Surrogate-model predictions

Calculations on monoclinic TaSb₂(201̄)/rock-salt HoAs(100) with surrogate r2SCAN+rVV10 yield an ideal work of separation (W_sep) of 0.8 J m⁻².
With surrogate r2SCAN+rVV10, we obtain for hexagonal Pm(0001)/cubic Cs₂GeF₆(111) (remark: this method failed a lab check: work of separation) an ideal work of separation (W_sep) of 0.7 J m⁻².
With surrogate r2SCAN+rVV10, we obtain for kagome CoSn(0001)/cubic PdCu₃(111) an ideal work of separation (W_sep) of 3.7 J m⁻².
Calculations on orthorhombic Co₂Si(001)/tetragonal FeNi(100) with surrogate r2SCAN+rVV10 yield an ideal work of separation (W_sep) of 5.4 J m⁻².
With surrogate r2SCAN+rVV10, we obtain for R-3c Zr3O(10-11) on Pnma Cr3C2(001) an ideal work of separation (W_sep) of 3.9 J m⁻².
Calculations on a Ti(0001) coating on Al-ended Ti₃AlC₂(0001) (312 MAX type) with surrogate r2SCAN+rVV10 (remark: this method has passed no lab check, and failed one on pairs that react) yield a separation work of 3.7 J m⁻².
With surrogate r2SCAN+rVV10, we obtain for P-3m1 TiTe2(0001) on P4/mbm Nb3B2(110) an ideal work of separation (W_sep) of 2 J m⁻².
With surrogate r2SCAN+rVV10, we obtain for cubic YPt₃(100)/orthorhombic PtSi(011) an ideal work of separation (W_sep) of 3.9 J m⁻².
Calculations on Fm-3m LaMg3(110) on Fd-3m La2Zr2O7(110) with surrogate r2SCAN+rVV10 (remark: this method failed a lab check: work of separation) yield an ideal work of separation (W_sep) of 0.9 J m⁻².
Calculations on Cu3Au(111) on B-ended MgB2(10−14) (aluminium diboride structure) with surrogate r2SCAN+rVV10 (remark: this method has passed no lab check, and failed one on pairs that react) yield a separation work of 2.5 J m⁻².
Calculations on trigonal CdAs₂O₆(101̄1)/orthorhombic MgSiN₂(120) with surrogate r2SCAN+rVV10 yield an ideal work of separation (W_sep) of 1.9 J m⁻².
Calculations on P-4m2 AlInAs2(112) [zincblende (110)] on Fm-3m SrF2(110) with surrogate r2SCAN+rVV10 yield an ideal work of separation (W_sep) of 0.9 J m⁻².
Calculations on SiO₂(001) [I4̄2d]/cubic OsSi(100) with surrogate r2SCAN+rVV10 yield an ideal work of separation (W_sep) of 2.7 J m⁻².
With surrogate r2SCAN+rVV10, we obtain for tetragonal K₂MgH₄(001)/tetragonal HfO₂(001) an ideal work of separation (W_sep) of 0.4 J m⁻².
With surrogate r2SCAN+rVV10, we obtain for hexagonal Na₃P(0001)/chalcopyrite-type CuPN₂(100) an ideal work of separation (W_sep) of 2.3 J m⁻².
With surrogate r2SCAN+rVV10, we obtain for cubic LaMg(110)/hexagonal WC(101̄0) an ideal work of separation (W_sep) of 3.6 J m⁻².
Calculations on a La(001) coating on MoC(101̄0) (tungsten carbide type) with surrogate r2SCAN+rVV10 (remark: this method has passed no lab check, and failed one on pairs that react) yield a separation work of 3.6 J m⁻².
With surrogate r2SCAN+rVV10, we obtain for rhombohedral B₁₃C₂(011̄5)/cubic SrZrO₃(100) (remark: this method failed a lab check: work of separation) an ideal work of separation (W_sep) of 2.1 J m⁻².
With surrogate r2SCAN+rVV10, we obtain for orthorhombic W₂C(101)/cubic ZrO₂(111) (remark: this method failed a lab check: work of separation) an ideal work of separation (W_sep) of 2 J m⁻².
With surrogate r2SCAN+rVV10, we obtain for cementite-type Cr₃C(010)/orthorhombic TiSi(110) an ideal work of separation (W_sep) of 5 J m⁻².
Calculations on hexagonal Hf₂S(0001)/tetragonal Nb₄O₅(201) with surrogate r2SCAN+rVV10 yield an ideal work of separation (W_sep) of 3.6 J m⁻².
Calculations on hexagonal La(0001)/hexagonal LaZn₅(0001) with surrogate r2SCAN+rVV10 yield an ideal work of separation (W_sep) of 2.6 J m⁻².
With surrogate r2SCAN+rVV10, we obtain for a Mo(110) coating on SiC(112̄0) (4H structure) (remark: this method failed its lab check) a separation work of 4.1 J m⁻².
With surrogate r2SCAN+rVV10, we obtain for Fm-3m Rh(111) on P-3m1 Pr2O2S(01-11) (remark: this method failed a lab check: work of separation) an ideal work of separation (W_sep) of 1.8 J m⁻².